# Neural-network predictions for materials that may not exist (not calculations)

BaTeGa₃ in I4mm, (112) surface plane by ML-RPBE → RPBE E_ad(CO) -0.3 eV
La₆ReGe₂ (lanthanum rhenium germanide) in Immm by ML-r²SCAN → plasma energy 1.5 eV
KF (potassium fluoride) in Fm-3m by ML-r²SCAN (remark: without LO-TO splitting) → highest phonon wavenumber at q = 0 (without LO–TO splitting) 180 cm^-1
Pmc21 ScAlN2(110) [wurtzite (10-10)] on C2/m BaBiO3(111) by ML-r2SCAN+rVV10 (remark: this method failed a lab check) → work of interfacial separation 2.1 J m-2
CuMg₂AlSe₄ (copper magnesium aluminum selenide) in I-42m, nitrogen replacing selenium (NSe) by ML-r2SCAN with HSE06 band edges (remark: further charges may be stable) → trap level E_t − E_v (0/-) 0.9 eV
Ra9Th2Sb2H36Ir8 in P-1 by ML-G0W0 with spin-orbit coupling → predicted VBM–CBM gap 1.7 eV
maleevite (BaSi₂B₂O₈), (100) surface plane, from the bulk band edges by ML-r²SCAN → valence band maximum below the vacuum level 7.4 eV
MnSb2Se4 in C2/m by ML-r2SCAN+rVV10 → K_0 29 GPa